Machine-learning estimates, not calculations

formula, symmetry, case, theory, result
ferroelectric orthorhombic hafnium oxide, -, Y–Ag defect pair (Y_Hf–Ag_Hf), surrogate HSE06, "binding energy (Ag_Hf^3- + Y_Hf^1- -> (Ag_Hf–Y_Hf)^4-, energy cost of separating the pair) -0.34 eV"
α-quartz SiO2, P3221, Sn on Si's site next to a vacancy of Si, ML-estimated HSE06, "binding energy (Fermi energy at mid-gap, energy cost of separating the pair) 2.23 eV"
corundum (alumina), -, Cl–Ni defect pair (Cl_i–Ni_Al), surrogate HSE06, "binding energy (Fermi energy at the conduction band edge, energy cost of separating the pair) 0.15 eV"
4H-silicon carbide, "P63mc, no. 186", Ta–Hf defect pair (Ta_C–Hf_Si), ML-estimated HSE06, "binding energy (Hf_Si^0 + Ta_C^1- -> (Hf_Si–Ta_C)^1-, energy cost of separating the pair) 0.42 eV"
zinc selenide, -, Sn–Cl defect pair (Sn_Zn–Cl_Se), estimated HSE06, "binding energy (Fermi energy at mid-gap, energy cost of separating the pair) -0.18 eV"
bixbyite scandium oxide, -, vacancy–B defect pair (Vac_O–B_Sc), ML-estimated HSE06, "binding energy (B_Sc^1- + Vac_O^0 -> (B_Sc–Vac_O)^1-, energy cost of separating the pair) 0.87 eV"
beta-gallium oxide, "C2/m, no. 12", Li–La defect pair (Li_Ga–La_Ga), ML-predicted HSE06, "binding energy (La_Ga^0 + Li_Ga^0 -> (La_Ga–Li_Ga)^0, energy cost of separating the pair) 1.09 eV"
cubic BAs, F-43m, Cl on As's site next to interstitial B, ML-predicted HSE06, "binding energy (Cl_As^1+ + B_i^0 -> (Cl_As–B_i)^1+, energy cost of separating the pair) 2.15 eV"
zinc-blende GaP, F-43m, interstitial Fe next to interstitial Ni, ML-HSE06, "binding energy (neutral defects, energy cost of separating the pair) 0.29 eV"
cadmium telluride, -, S–Cd defect pair (S_Te–Cd_Te), ML-HSE06, "binding energy (Cd_Te^2+ + S_Te^0 -> (Cd_Te–S_Te)^2+, energy cost of separating the pair) 0.2 eV"
rutile germanium dioxide, -, Nb–F defect pair (Nb_Ge–F_O), ML-estimated HSE06, "binding energy (F_O^1+ + Nb_Ge^1+ -> (F_O–Nb_Ge)^2+, energy cost of separating the pair) -0.4 eV"
sinoite (disilicon dinitride oxide), -, N–Ba defect pair (N_O–Ba_Si), ML-HSE06, "binding energy (Ba_Si^2- + N_O^1- -> (Ba_Si–N_O)^3-, energy cost of separating the pair) -1.69 eV"
wurtzite AlN, P63mc, vacancy of N next to interstitial Na, estimated HSE06, "binding energy (Vac_N^3+ + Na_i^1+ -> (Vac_N–Na_i)^4+, energy cost of separating the pair) -1.25 eV"
molybdenite (molybdenum disulfide), "P63/mmc, no. 194", Nb–Al defect pair (Nb_Mo–Al_Mo), ML-HSE06, "binding energy (Al_Mo^1- + Nb_Mo^1- -> (Al_Mo–Nb_Mo)^2-, energy cost of separating the pair) -0.44 eV"
CuAu-I ordered In0.5Ga0.5As, -, "Ni–C defect pair (Ni_i–C_i), chemically ordered alloy", ML-HSE06, "binding energy (C_i^0 + Ni_i^0 -> (C_i–Ni_i)^0, energy cost of separating the pair) 0.63 eV"
ordered Hf0.5Zr0.5O2, "Pc, no. 7", "Te–Cu defect pair (Te_O–Cu_Zr), chemically ordered alloy", estimated HSE06, "binding energy (Cu_Zr^1- + Te_O^6+ -> (Cu_Zr–Te_O)^5+, energy cost of separating the pair) 4.14 eV"
bixbyite indium oxide, -, Hf–Be defect pair (Hf_In–Be_In), estimated HSE06, "binding energy (Be_In^1- + Hf_In^1+ -> (Be_In–Hf_In)^0, energy cost of separating the pair) 0.52 eV"
diamond cubic Si, Fd-3m, interstitial Ni next to interstitial O, surrogate HSE06, "binding energy (Fermi energy at mid-gap, energy cost of separating the pair) 0.36 eV"
gallium arsenide, -, vacancy–Sc defect pair (Vac_Ga–Sc_Ga), surrogate HSE06, "binding energy (Sc_Ga^0 + Vac_Ga^3- -> (Sc_Ga–Vac_Ga)^3-, energy cost of separating the pair) 0.14 eV"
diamond (carbon), -, vacancy–I defect pair (Vac_C–I_C), ML-predicted HSE06, "binding energy (I_C^1+ + Vac_C^0 -> (I_C–Vac_C)^1+, energy cost of separating the pair) 10.25 eV"
zircon (ZrSiO4), -, Y–Lu defect pair (Y_Zr–Lu_Si), estimated HSE06, "binding energy (neutral defects, energy cost of separating the pair) 0.68 eV"
zircon-type hafnium silicate, -, Y–Cd defect pair (Y_Si–Cd_Hf), ML-HSE06, "binding energy (neutral defects, energy cost of separating the pair) 1.18 eV"
wurtzite GaN, P63mc, Sn on Ga's site next to interstitial C, ML-predicted HSE06, "binding energy (Sn_Ga^1+ + C_i^1- -> (Sn_Ga–C_i)^0, energy cost of separating the pair) 0.63 eV"
magnesium oxide, -, In–Ag defect pair (In_Mg–Ag_Mg), ML-predicted HSE06, "binding energy (Ag_Mg^1+ + In_Mg^1+ -> (Ag_Mg–In_Mg)^2+, energy cost of separating the pair) -0.38 eV"